These calculated values have been blurred a little, so none is exact.

Note on C in a void of the film (site 1, with 1 Ti as neighbours) at a contact of amorphous Ti0.50(Si,Ge)0.50 on Si0.5Ge0.5, wide sample 9: change in electron Schottky barrier height with approximate r2SCAN (VASP, relaxed) is 0.0 eV.
The band offset shift (Si0.75Ge0.25 − Si) for N in place of Ge or Si at the interface of Si0.75Ge0.25 on Si(001) (0.84×10¹⁴ per cm²) (remark: another sort of site lies lower; the alloy is an ordered stand-in; a nearly equal site gives another shift), according to approximate r²SCAN, is 0.0 eV.
Here the band offset VBM(bottom layer) − VBM(top layer) for GaSe on PtSeTe (remark: this method failed a lab check: barrier for holes) is given by approximate r2SCAN+rVV10 with HSE06 band edges as about 1.22 eV.
Next is a Li substitutional on Al adjacent to a Li substitutional on Al (LiAl–LiAl) in 2H-AlN (remark: Li_Al–Li_Al(-4) may not be converged; Li_Al–Li_Al can rearrange into a lower defect), where approximate PBE0 puts the pairing energy ((Li(Al)-Li(Al)) (q = -4) from Li(Al) (q = -2) + Li(Al) (q = -2), energy cost of separating the pair) at about -2.3 eV.
For reference, the approximate HSE transition level ε(+1/0) measured down from the CBM for In on a lattice site adjacent to S on a lattice site (InGe–SGe) in diamond-cubic Ge is 0.38 eV.
We report the approximate HSE ΔE_seg (GaAs bulk → interface) for Mn in place of Al or Ga at the interface of AlAs on GaAs(001) (1.56×10¹⁴ per cm²) as about 0.04 eV.
As for a Σ11(113) grain boundary in Co with H in hole 1, the energy of segregation per defect with approximate r2SCAN (VASP, grain ang: 14, mesh ang: 45, relaxed ang: 9) comes out at -0.20 eV.
The approximate r2SCAN (Ansatz, on a learned potential's structure, grain ang: 15, mesh ang: 24, relaxed ang: 11) functional places the energy of segregation per defect for a Σ3(112) boundary in tungsten (3-fold cell) with F segregated to interstitial site 1, Si to interstitial site 3 and S to the tight substitutional site at about -0.36 eV.
At the approximate HSE level, the transition level ε(+2/+1) measured down from the CBM for F on O's site next to a vacancy of Sn in rutile SnO2 (P42/mnm) (remark: F_O–v_Sn(+2) can rearrange into a lower defect; the host may rearrange around F_O–v_Sn(+2); a lower state of F_O–v_Sn(+2) may be missing; the host may rearrange around F_O–v_Sn(+1); F_O–v_Sn can rearrange into a lower defect) is 1.63 eV.
Property: band offset CBM(insulator) − CBM(semiconductor); system: a-Al0.7Nb0.3O1.8 on GaN (remark: a learned potential made the glass; this method failed a lab check: barrier for electrons); approximate r2SCAN with hybrid band edges value: about 1.5 eV.
For S in place of Si at the interface of GaP on Si(001) (1.69×10¹⁴ per cm²), the ΔE (substituting for Si in Si atomic layer 7, with respect to the main interfacial site) at the approximate r²SCAN level of theory is about 0.3 eV.
For a B antisite on the N site adjacent to an O substitutional on N (BN–ON) in h-BN (remark: B_N(+1) may not be converged), we find the approximate HSE pairing energy (p-type limit, EF = Ev, energy cost of separating the pair) to be about -0.34 eV.
The approximate HSE number for the transition level ε(+1/0) measured down from the CBM of Y on Hf's site next to interstitial Li in monoclinic HfO2 (P21/c) is about 4.92 eV.
The approximate HSE number for the transition level ε(+1/-1) measured down from the CBM of F on O's site next to Mg on Ti's site in anatase TiO2 (I41/amd) (remark: the host may rearrange around F_O–Mg_Ti(+1)) is about 2.3 eV.
The approximate HSE result for the metastable transition level ε(0/-1) measured down from the CBM of an Al substitutional on Zn adjacent to a S-site vacancy (AlZn–VS) in zinc-blende ZnS (F-43m, no. 216) is 0.57 eV.
Result for Ga on a lattice site adjacent to In on a lattice site (GaSi–InSi) in diamond cubic Si, approximate HSE level, pairing energy (neutral pair from neutral constituents, energy cost of separating the pair): 1.1 eV.
With approximate PBE0, the pairing energy ((Ge(Al)-V(N)) (q = +1) from Ge(Al) (q = +1) + V(N) (q = 0), energy cost of separating the pair) for a Ge substitutional on Al adjacent to a N-site vacancy (GeAl–VN) in wurtzite AlN (P6_3mc, no. 186) is 1.1 eV.
